Estimated by a model fitted to DFT

According to surrogate r2SCAN+rVV10, F-43m TiCoSb(110) on Pm-3m BaSnO3(110) has a work of separation of 2.51 J/m².
At the surrogate r2SCAN+rVV10 level, Mo(100) (Im-3m) on a Ni(111) (Fm-3m) substrate shows a work of separation of 4.92 J/m².
At the surrogate r2SCAN+rVV10 level, La(001) on CaF2(111) (remark: this method failed a lab check: a work of adhesion's change between two substrates) shows a work of separation of 0.52 J/m².
At the surrogate r2SCAN+rVV10 level, La10Si8O3(10-10) (P6/mmm) on a Ta2C(0001) (P-3m1) substrate shows a work of separation of 3.01 J/m².
At the surrogate r2SCAN+rVV10 level, Ti5Si4(101) (P4_12_12) on a RbCl(110) (Fm-3m) substrate (remark: this method failed a lab check: work of separation) shows a work of separation of 0.51 J/m².
According to surrogate r2SCAN+rVV10, P6/mmm YSi2(10-10) on Pm-3m BaZrO3(110) (remark: this method failed a lab check: work of separation) has a work of separation of 1.08 J/m².
At the surrogate r2SCAN+rVV10 level, Lu(0001) (P6_3/mmc) on a CoSn2(110) (I4/mcm) substrate shows a work of separation of 2.89 J/m².
According to surrogate r2SCAN+rVV10, Ac(110) (Fm-3m) on a Pb2ZrTiO6(100) (I4mm) [perovskite (110)] substrate (remark: this method failed a lab check: work of separation) has a work of separation of 2.76 J/m².
At the surrogate r2SCAN+rVV10 level, Fe3O4(110) (Fd-3m) on a Xe(110) (Fm-3m) substrate (remark: this method failed a lab check: work of separation) shows a work of separation of 0.37 J/m².
At the surrogate r2SCAN+rVV10 level, CuGaS2(110) (I-42d) on a CuNbO3(110) (C2/m) substrate shows a work of separation of 0.72 J/m².
According to surrogate r2SCAN+rVV10, Co(111) (Fm-3m) on a GaP(111)B (F-43m) substrate (remark: this method failed a lab check: work of separation) has a work of separation of 2.91 J/m².
According to surrogate r2SCAN+rVV10, K3As(10-10) (P6_3/mmc) on a Li2O(111) (Fm-3m) substrate has a work of separation of 0.18 J/m².
At the surrogate r2SCAN+rVV10 level, TaON(100) (P2_1/c) on a K3OI(110) (Pm-3m) substrate shows a work of separation of 0.53 J/m².
According to surrogate r2SCAN+rVV10, NaLuS2(10-14) (R-3m) on a NdScO3(101) (Pnma) substrate has a work of separation of 1.39 J/m².
According to surrogate r2SCAN+rVV10, P3121 GeO2(10-10) on Cmc21 Ge2ON2(110) has a work of separation of 3.3 J/m².
At the surrogate r2SCAN+rVV10 level, Al(111) (Fm-3m) on a MnSb(10-10) (P6_3/mmc) substrate shows a work of separation of 1.36 J/m².
According to surrogate r2SCAN+rVV10, R-3m KHoS2(10-14) on I-42d AgInS2(110) has a work of separation of 0.69 J/m².
According to surrogate r2SCAN+rVV10, CdS(110) (F-43m) on a Dy2O2Te(103) (I4/mmm) substrate has a work of separation of 0.69 J/m².
According to surrogate r2SCAN+rVV10, Ni3P(110) (I-4) on a CoAl(111) (Pm-3m) substrate has a work of separation of 3.75 J/m².
According to surrogate r2SCAN+rVV10, Th2N2Te(101) (I4/mmm) on an AgInS2(110) (I-42d) substrate has a work of separation of 0.94 J/m².
According to surrogate r2SCAN+rVV10, LuPd(110) (Pm-3m) on a TiN(100) (Fm-3m) substrate has a work of separation of 1.81 J/m².
According to surrogate r2SCAN+rVV10, PbTiO3(100) (Pm-3m) on a PrOCl(001) (P4/nmm) substrate has a work of separation of 0.77 J/m².
According to surrogate r2SCAN+rVV10, Co(0001) on Ga-terminated Ti2GaC(0001) (remark: this method has passed no lab check, and failed one on pairs that react) has a work of separation of 3.87 J/m².
At the surrogate r2SCAN+rVV10 level, AuSn(10-11) (P6_3/mmc) on a Ca3SnO(100) (Pm-3m) substrate (remark: this method failed a lab check: work of separation) shows a work of separation of 1.37 J/m².